# Values estimated by a neural network for real and hypothetical materials

[ML-r²SCAN with hybrid band edges] film of a-Nb₂O₅ on Si (remark: a learned potential made the glass; this method failed a lab check): band offset CBM(Nb₂O₅) − CBM(Si) = 0.17 eV
[ML-r²SCAN with hybrid band edges] amorphous Nb0.8Mg0.2O2.2 on Ga2AsP (remark: a learned potential made the glass; this method failed a lab check): band offset CBM(Nb₀.₈Mg₀.₂O₂.₂) − CBM(Ga₂AsP) = 0.36 eV
[ML-r²SCAN with hybrid band edges] film of a-Hf₀.₈Mg₀.₂O₁.₁N₀.₄₇ on SiGe₃ (remark: a learned potential made the glass; this method failed a lab check): band offset CBM(Hf₀.₈Mg₀.₂O₁.₁N₀.₄₇) − CBM(SiGe₃) = 1.81 eV
[ML-r²SCAN with hybrid band edges] amorphous Zr0.7Ti0.3O2 on 4H-SiC (remark: a learned potential made the glass; this method failed a lab check): band offset CBM(Zr₀.₇Ti₀.₃O₂) − CBM(4H-SiC) = -0.04 eV
[ML-r²SCAN with hybrid band edges] film of a-SrO on SiGe (remark: a learned potential made the glass; this method failed a lab check): band offset CBM(SrO) − CBM(SiGe) = 1.08 eV
[ML-r²SCAN with hybrid band edges] film of a-Dy₀.₇Ga₀.₃O₁.₅ on Si (remark: a learned potential made the glass; this method failed a lab check; 4f levels left out): band offset CBM(Dy₀.₇Ga₀.₃O₁.₅) − CBM(Si) = 1.22 eV
[ML-r²SCAN with hybrid band edges] film of a-Hf₀.₆Si₀.₄Te₂ on 4H-SiC (remark: a learned potential made the glass; this method failed a lab check): band offset CBM(Hf₀.₆Si₀.₄Te₂) − CBM(4H-SiC) = 0.53 eV
[ML-r²SCAN with hybrid band edges] film of a-Zn₀.₈Si₀.₂O₁.₂ on InAlAs₂ (remark: a learned potential made the glass; this method failed a lab check): band offset CBM(Zn₀.₈Si₀.₂O₁.₂) − CBM(InAlAs₂) = 0.02 eV
[ML-r²SCAN with hybrid band edges] amorphous Mg0.6As0.4O1.6 on GaN (remark: a learned potential made the glass; this method failed a lab check): band offset CBM(Mg₀.₆As₀.₄O₁.₆) − CBM(GaN) = 1.45 eV
[ML-r²SCAN with hybrid band edges] film of a-B₂O₃ on GaP (remark: a learned potential made the glass; this method failed a lab check): band offset CBM(B₂O₃) − CBM(GaP) = 3.85 eV
[ML-r²SCAN with hybrid band edges] film of a-Hf₂Sc₂O₇ on InGaP₂ (remark: a learned potential made the glass; this method failed a lab check): band offset CBM(Hf₂Sc₂O₇) − CBM(InGaP₂) = 1.99 eV
[ML-r²SCAN with hybrid band edges] film of a-Ti₀.₈Si₀.₂O₁.₂₂N₀.₅₂ on GaN (remark: a learned potential made the glass; this method failed a lab check): band offset CBM(Ti₀.₈Si₀.₂O₁.₂₂N₀.₅₂) − CBM(GaN) = 0.46 eV
[ML-r²SCAN with hybrid band edges] film of a-Sc₀.₇Zr₀.₃O₁.₆₅ on 4H-SiC (remark: a learned potential made the glass; this method failed a lab check): band offset CBM(Sc₀.₇Zr₀.₃O₁.₆₅) − CBM(4H-SiC) = 0.48 eV
[ML-r²SCAN with hybrid band edges] film of a-Ho₀.₇Ta₀.₃O₁.₈ on GaN (remark: a learned potential made the glass; this method failed a lab check; 4f levels left out): band offset CBM(Ho₀.₇Ta₀.₃O₁.₈) − CBM(GaN) = 1.63 eV
[ML-r²SCAN with hybrid band edges] film of a-Mg₀.₆Al₀.₄S₁.₂ on 4H-SiC (remark: a learned potential made the glass; this method failed a lab check): band offset CBM(Mg₀.₆Al₀.₄S₁.₂) − CBM(4H-SiC) = 0.71 eV
[ML-r²SCAN with hybrid band edges] film of a-Tm₀.₉Zn₀.₁O₁.₄₅ on 4H-SiC (remark: a learned potential made the glass; this method failed a lab check; 4f levels left out): band offset CBM(Tm₀.₉Zn₀.₁O₁.₄₅) − CBM(4H-SiC) = -0.17 eV